GaP0.75As0.25/AlP0.625As0.375 heterojunction, coherently strained to (001)-oriented GaAs by ML-HSE06 + spin-orbit coupling (remark: this method failed a lab check) → conduction-band offset (second layer minus the first layer) -0.33 eV
Ga0.25Al0.75As/Ga0.625In0.375P heterojunction, coherently strained to (001)-oriented In0.82Al0.18As by ML-HSE06 + spin-orbit coupling (remark: this method failed a lab check) → conduction-band offset (second layer minus the first layer) -0.22 eV